## Lu6WO12 (R-3), Cl on O's site
ML-r2SCAN with HSE06 band edges results
remark: further charges may be stable
(+1/0) thermodynamic transition level above the valence band edge: 3.45 eV

## Mg4Nb2O9 (P-3c1), Ba on Mg's site
ML-DD-RSH-CAM results
remark: further charges may be stable
(+1/0) thermodynamic transition level above the valence band edge: 1.98 eV

## ordered Mg0.5Zn0.5GeP2 (I-4, tetragonal), substitutional Sb on the Ge site
ML-DFT-HSE06 results
remark: further charges may be stable
(+1/0) thermodynamic transition level above the valence band edge: 1.66 eV

## pyrope garnet Mg3Al2Si3O12, substitutional Y on the Al site
ML-DFT-HSE06 results
remark: further charges may be stable
(+1/0) thermodynamic transition level above the valence band edge: 1.08 eV

## Sr3In2P4 (strontium indium phosphide) (Pnnm, orthorhombic), substitutional Sn on the In site
ML-DFT-HSE06 results
remark: further charges may be stable
(+1/0) thermodynamic transition level above the valence band edge: 1.32 eV

## Be3Cd3As2N2 (P-1), interstitial Be
ML-r2SCAN with HSE06 band edges results
remark: further charges may be stable
(+1/0) thermodynamic transition level above the valence band edge: 0.89 eV

## ordered HfSe0.5S1.5 (C2/m, monoclinic), Hf self-interstitial
ML-r2SCAN+rVV10 with HSE06 band edges results
remark: further charges may be stable
(+1/0) thermodynamic transition level above the valence band edge: 1.53 eV

## GaAl2N3 (gallium aluminum nitride) (Cc, monoclinic), substitutional Zn on the Ga site
ML-DFT-HSE06 results
remark: further charges may be stable
(+1/0) thermodynamic transition level above the valence band edge: 0.07 eV